Machine-learning estimates, not calculations

Q: What does surrogate HSE06 hybrid DFT give for the sulfur-boron pair (S$_{\mathrm{Si}}$–B$_{\mathrm{Si}}$) in zinc blende Si$_{0.5}$Ge$_{0.5}$ (ordered mixed crystal) (remark: shallow levels aren't counted)?
A: The (+/0) charge transition level above the VBM is 0.68 eV.